Surrogate-model predictions for materials that may not exist

BiAlO3/Ca0.5Pb0.5ZrO3 on K0.5Ag0.5TaO3(001) | an ML model of a dielectric-dependent hybrid with spin–orbit coupling (remark: this method failed a lab check) | hole barrier from BiAlO3 into Ca0.5Pb0.5ZrO3 -0.59 eV
AgNbO3–Sr0.5Ca0.5Sn0.25Ti0.75O3 heterointerface, pseudomorphic on BiSc0.25In0.75O3(001) | an ML model of a dielectric-dependent hybrid with spin–orbit coupling (remark: this method failed a lab check) | hole barrier from AgNbO3 into Sr0.5Ca0.5Sn0.25Ti0.75O3 0.75 eV
β-Ga1.5In0.5O3–β-AlGaO3 heterointerface, pseudomorphic on β-Ga2O3(010) | an ML model of a dielectric-dependent hybrid with spin–orbit coupling (remark: this method failed a lab check) | hole barrier from β-In0.5Ga1.5O3 into β-AlGaO3 0.04 eV
Sr0.5Pb0.5Zr0.5Sn0.5O3–Ba0.5Pb0.5Zr0.75Ge0.25O3 heterointerface, pseudomorphic on KTaO3(001) | an ML model of a dielectric-dependent hybrid with spin–orbit coupling (remark: this method failed a lab check) | hole barrier from Sr0.5Pb0.5Zr0.5Sn0.5O3 into Ba0.5Pb0.5Zr0.75Ge0.25O3 0.01 eV
KSbO3–Ca0.5Sr0.5ZrO3 heterointerface, pseudomorphic on SrTiO3(001) | an ML model of a dielectric-dependent hybrid with spin–orbit coupling (remark: this method failed a lab check) | hole barrier from KSbO3 into Sr0.5Ca0.5ZrO3 -0.16 eV
La0.5Y0.5Al0.25Sc0.75O3–LaY0.5Al0.5O3 heterointerface, pseudomorphic on BaHf0.25Ti0.75O3(001) | an ML model of a dielectric-dependent hybrid with spin–orbit coupling (remark: this method failed a lab check) | hole barrier from La0.5Y0.5Al0.25Sc0.75O3 into LaAl0.5Y0.5O3 0.02 eV
β-Al0.5In0.25Ga1.25O3/β-Al0.75In0.25GaO3 on β-Al1.25Ga0.75O3(−201) | an ML model of a dielectric-dependent hybrid with spin–orbit coupling (remark: this method failed a lab check) | hole barrier from β-Al0.5In0.25Ga1.25O3 into β-Al0.75In0.25GaO3 0.11 eV
SrGeO3–CaGeO3 heterointerface, pseudomorphic on La0.5Y0.5AlO3(001) | an ML model of a dielectric-dependent hybrid with spin–orbit coupling (remark: this method failed a lab check) | hole barrier from SrGeO3 into CaGeO3 0.30 eV
Bi0.5Y0.5ScO3–Sr0.5Ba0.5TiO3 heterointerface, pseudomorphic on Y0.5Bi0.5ScO3(001) | an ML model of a dielectric-dependent hybrid with spin–orbit coupling (remark: this method failed a lab check) | hole barrier from Y0.5Bi0.5ScO3 into Ba0.5Sr0.5TiO3 0.59 eV
KTaO3–AgNb0.5Ta0.5O3 heterointerface, pseudomorphic on YInO3(001) | an ML model of a dielectric-dependent hybrid with spin–orbit coupling (remark: this method failed a lab check) | hole barrier from KTaO3 into AgTa0.5Nb0.5O3 -0.74 eV
β-Ga2O3–β-Al1.25In0.5Ga0.25O3 heterointerface, pseudomorphic on β-Al0.75In0.5Ga0.75O3(−201) | an ML model of a dielectric-dependent hybrid with spin–orbit coupling (remark: this method failed a lab check) | hole barrier from β-Ga2O3 into β-Al1.25In0.5Ga0.25O3 0.02 eV
β-Ga1.5Al0.5O3–β-In0.25Al0.75GaO3 heterointerface, pseudomorphic on β-AlIn0.5Ga0.5O3(010) | an ML model of a dielectric-dependent hybrid with spin–orbit coupling (remark: this method failed a lab check) | hole barrier from β-Al0.5Ga1.5O3 into β-Al0.75In0.25GaO3 0.07 eV
β-Ga1.75Al0.25O3–β-Ga2O3 heterointerface, pseudomorphic on β-Al0.5Ga1.5O3(010) | an ML model of a dielectric-dependent hybrid with spin–orbit coupling (remark: this method failed a lab check) | hole barrier from β-Al0.25Ga1.75O3 into β-Ga2O3 0.03 eV
SrHfO3–BaTiO3 heterointerface, pseudomorphic on BaSn0.5Ge0.5O3(001) | an ML model of a dielectric-dependent hybrid with spin–orbit coupling (remark: this method failed a lab check) | hole barrier from SrHfO3 into BaTiO3 -0.77 eV
β-Al0.5In0.25Ga1.25O3–β-Al1.25In0.25Ga0.5O3 heterointerface, pseudomorphic on β-Al0.5Ga1.5O3(010) | an ML model of a dielectric-dependent hybrid with spin–orbit coupling (remark: this method failed a lab check) | hole barrier from β-Al0.5In0.25Ga1.25O3 into β-Al1.25In0.25Ga0.5O3 0.26 eV
β-AlGa0.75In0.25O3–β-Al1.5In0.25Ga0.25O3 heterointerface, pseudomorphic on β-Al1.25Ga0.75O3(010) | an ML model of a dielectric-dependent hybrid with spin–orbit coupling (remark: this method failed a lab check) | hole barrier from β-AlIn0.25Ga0.75O3 into β-Al1.5In0.25Ga0.25O3 0.15 eV
Ca0.5Pb0.5HfO3/KNbO3 on SrTiO3(001) | an ML model of a dielectric-dependent hybrid with spin–orbit coupling (remark: this method failed a lab check) | hole barrier from Ca0.5Pb0.5HfO3 into KNbO3 1.18 eV
β-Al1.5In0.25Ga0.25O3–β-Al1.25In0.5Ga0.25O3 heterointerface, pseudomorphic on β-Ga2O3(001) | an ML model of a dielectric-dependent hybrid with spin–orbit coupling (remark: this method failed a lab check) | hole barrier from β-Al1.5In0.25Ga0.25O3 into β-Al1.25In0.5Ga0.25O3 -0.19 eV
NaNbO3–KNb0.5Ta0.5O3 heterointerface, pseudomorphic on AgSbO3(001) | an ML model of a dielectric-dependent hybrid with spin–orbit coupling (remark: this method failed a lab check) | hole barrier from NaNbO3 into KTa0.5Nb0.5O3 0.02 eV
SrTiO3–AgSb0.75Ta0.25O3 heterointerface, pseudomorphic on LaScO3(001) | an ML model of a dielectric-dependent hybrid with spin–orbit coupling (remark: this method failed a lab check) | hole barrier from SrTiO3 into AgTa0.25Sb0.75O3 -0.13 eV
BaHf0.5Ge0.5O3/BiYO3 on BiAl0.75Sc0.25O3(001) | an ML model of a dielectric-dependent hybrid with spin–orbit coupling (remark: this method failed a lab check) | hole barrier from BaHf0.5Ge0.5O3 into BiYO3 -1.61 eV
SrHf0.75Zr0.25O3–BaTiO3 heterointerface, pseudomorphic on KNbO3(001) | an ML model of a dielectric-dependent hybrid with spin–orbit coupling (remark: this method failed a lab check) | hole barrier from SrZr0.25Hf0.75O3 into BaTiO3 -0.82 eV
Pb0.5Ba0.5HfO3–Ba0.5Pb0.5Hf0.75Ti0.25O3 heterointerface, pseudomorphic on BiInO3(001) | an ML model of a dielectric-dependent hybrid with spin–orbit coupling (remark: this method failed a lab check) | hole barrier from Ba0.5Pb0.5HfO3 into Ba0.5Pb0.5Hf0.75Ti0.25O3 0.06 eV
KNb0.25Ta0.75O3–Y0.5Bi0.5Al0.25Sc0.75O3 heterointerface, pseudomorphic on PbTiO3(001) | an ML model of a dielectric-dependent hybrid with spin–orbit coupling (remark: this method failed a lab check) | hole barrier from KTa0.75Nb0.25O3 into Y0.5Bi0.5Al0.25Sc0.75O3 -1.13 eV